Q: What does ML-DFT-r2SCAN give for C₁₈H₁₂I₂Se₄ [P2₁/c]?
A: The r2SCAN gap without the coupling is 1.96 eV.

Task: estimate the ML-DFT-r2SCAN result for KPb₃SO₇F [P3̄m1].
Answer: r2SCAN gap without the coupling 3.86 eV

Q: What does ML-DFT-r2SCAN give for Li₂CuBr₃ [Imm2]?
A: The r2SCAN gap without the coupling is 2.54 eV.

Q: What does ML-DFT-r2SCAN give for LiW₃Cl₈ [Cmce]?
A: The r2SCAN gap without the coupling is 1.75 eV.

Q: What does ML-DFT-r2SCAN give for K₄Sr₃InRh₃Cl₂₂ [P2₁]?
A: The r2SCAN gap without the coupling is 1.95 eV.

Task: estimate the ML-DFT-r2SCAN result for TeH₁₂C₁₀I₄Br₄N₂ [R3].
Answer: r2SCAN gap without the coupling 1.87 eV

Task: estimate the ML-DFT-r2SCAN result for C11H14As2I3NTe2 [P-1].
Answer: r2SCAN gap without the coupling 1.47 eV

Q: What does ML-DFT-r2SCAN give for Ca₂TeO₅ [C2/c]?
A: The r2SCAN gap without the coupling is 3.27 eV.

Q: What does ML-DFT-r2SCAN give for K3As [Fm-3m]?
A: The r2SCAN gap without the coupling is 1.04 eV.

Task: estimate the ML-DFT-r2SCAN result for Lu₂H₂BrCl₃ [P3m1].
Answer: r2SCAN gap without the coupling 4.47 eV

Q: What does ML-DFT-r2SCAN give for AgInGa₄Te₈ [C2]?
A: The r2SCAN gap without the coupling is 0.61 eV.

Q: What does ML-DFT-r2SCAN give for Tl₃Pb₂PaS₆ [C2/m]?
A: The r2SCAN gap without the coupling is 1.67 eV.

Q: What does ML-DFT-r2SCAN give for C₉H₁₀Br₂O [P1̄]?
A: The r2SCAN gap without the coupling is 3.49 eV.

Q: What does ML-DFT-r2SCAN give for Ba₂Gd₂O₅ [Ima2]?
A: The r2SCAN gap without the coupling is 2.94 eV.

Task: estimate the ML-DFT-r2SCAN result for Sr₂InAlSe₅ [Cmc2₁].
Answer: r2SCAN gap without the coupling 1.76 eV

Task: estimate the ML-DFT-r2SCAN result for C₆H₅ClO₇SnS [P1].
Answer: r2SCAN gap without the coupling 3.67 eV

Q: What does ML-DFT-r2SCAN give for Ba2ScGaSe5 [Cmc21]?
A: The r2SCAN gap without the coupling is 1.51 eV.

Task: estimate the ML-DFT-r2SCAN result for BaLa₂BeS₅ [I4/mcm].
Answer: r2SCAN gap without the coupling 1.83 eV

Task: estimate the ML-DFT-r2SCAN result for Li₂AsHF₆ [P1].
Answer: r2SCAN gap without the coupling 5.93 eV

Task: estimate the ML-DFT-r2SCAN result for Ti3H3NOS2 [P1].
Answer: r2SCAN gap without the coupling 1.01 eV

Q: What does ML-DFT-r2SCAN give for Rb₃SeClO₃ [P1̄]?
A: The r2SCAN gap without the coupling is 4.49 eV.

Q: What does ML-DFT-r2SCAN give for CsNdMo₂O₈ [Pnma] (remark: 4f levels left out)?
A: The r2SCAN gap without the coupling is 4.21 eV.

Q: What does ML-DFT-r2SCAN give for Rb₇Na₅O₆ [Amm2]?
A: The r2SCAN gap without the coupling is 1.84 eV.

Task: estimate the ML-DFT-r2SCAN result for C₁₃H₁₃SeO₅ [Pc].
Answer: r2SCAN gap without the coupling 2.59 eV

Task: estimate the ML-DFT-r2SCAN result for Mg₂PaMnTl₃S₇ [P2₁/m].
Answer: r2SCAN gap without the coupling 0.99 eV

Task: estimate the ML-DFT-r2SCAN result for KRbMgBr₄ [Imma].
Answer: r2SCAN gap without the coupling 4.49 eV

Q: What does ML-DFT-r2SCAN give for K₃Lu₃GeO₈ [P3̄m1]?
A: The r2SCAN gap without the coupling is 3.36 eV.

Q: What does ML-DFT-r2SCAN give for CsPH [P1]?
A: The r2SCAN gap without the coupling is 2.09 eV.

Q: What does ML-DFT-r2SCAN give for C4H12GaTaO [P21/c]?
A: The r2SCAN gap without the coupling is 3.41 eV.

Q: What does ML-DFT-r2SCAN give for KLiTcCl6 [P312]?
A: The r2SCAN gap without the coupling is 2.11 eV.

Task: estimate the ML-DFT-r2SCAN result for Sn₁₂H₈BrFRu [Cc].
Answer: r2SCAN gap without the coupling 1.18 eV

Task: estimate the ML-DFT-r2SCAN result for C₈H₁₀Ga₆O₂ [P2₁/c].
Answer: r2SCAN gap without the coupling 2.87 eV